Predictions of a model fitted to DFT for known or invented materials

Zn2CdTe2Se (P-1, No. 2) by ML-r2SCAN+rVV10 → hole mass 0.56 m_e
amorphous 35.8Y2O3-26.8Ta2O5-37.4SiO2 (mol%) by ML-r2SCAN (remark: a learned potential made the glass) → predicted gap with tail states 4.06 eV
amorphous Ga28Ge17As9S46 by ML-r2SCAN+D3 (remark: a learned potential made the glass) → predicted gap without tail states 1.89 eV
Pb0.5Ca0.5ZrO3/PbSnO3 heterojunction, coherently strained to (001)-oriented KNbO3 by an ML model of a dielectric-dependent hybrid+SOC (remark: this method failed a lab check) → hole barrier from the first layer into the second 0.57 eV
TiAlKO4 (P6_3, No. 173) by ML-r2SCAN → static dielectric constant 7.3
amorphous Si58C27N15 (mass density 2.371 g cm⁻³) by ML-r2SCAN+rVV10 (remark: a learned potential made the glass) → formation energy 0.01 eV/atom
GdPuMgO5 (P-1) by ML-HSE06 → electronic permittivity 4.33
amorphous (HfO2)0.773(TiO2)0.196(Al2O3)0.031 by ML-r2SCAN+rVV10 (remark: a learned potential made the glass) → formation energy -3.63 eV/atom
Ba3Mn2O8 (R-3m), (01-18) surface, from the bulk band edges by ML-HSE06 → ionization energy 6.23 eV
Ga2CoY(110) surface (Cmmm, No. 65) by ML-RPBE → adsorption energy of H by RPBE -0.43 eV
GaOs15Ge16 (R3, No. 146) by ML-r2SCAN, quasi-harmonic to first order → mean linear thermal expansion at 300 K by r2SCAN 5.4 10⁻⁶/K
LaSr8Ge2O13 (Cm, No. 8) by ML-r2SCAN+rVV10 → bulk modulus 88 GPa
FeV2Si6(010) surface (Fddd, No. 70) by ML-RPBE → adsorption energy of CH3 by RPBE 0.56 eV
AlP/GaP0.5As0.5 heterojunction, coherently strained to (001)-oriented Al0.3125Ga0.6875P by ML-HSE06+SOC (remark: this method failed a lab check) → hole barrier from the first layer into the second -1.00 eV
Pd6LaSi3(12-2) surface (P2_1/c, No. 14) by ML-r2SCAN → work function 4.15 eV
cobaltic fluoride (I4/mcm, No. 140) by ML-GW (G₀W₀@r2SCAN) → predicted band gap 3.68 eV